Surrogate-model predictions for materials that may not exist

compound; space group; case; functional; work function φ [eV]
YPd3O4; Pm-3n; (111) surface; ML-PBEsol; 4.70
CrRh3; P63/mmc; (0001) surface; ML-r2SCAN; 4.95
Mg3TiRh; P-6m2; (20-21) surface; ML-r2SCAN; 3.67
trigonal Ge2SbTe3; P-3m1; (01-13) surface plane; ML-rev-vdW-DF2; 4.47
cubic Fe2Pd; Fd-3m; (111) surface plane; ML-r2SCAN; 4.28
Y3Au2; P4/mbm; (100) surface; ML-r2SCAN; 3.27
orthorhombic Ho6Ni13Ga3; Cmcm; (110) surface plane; ML-r2SCAN; 3.46
orthorhombic Al6Fe2Hg; Immm; (121) surface plane; ML-r2SCAN; 4.25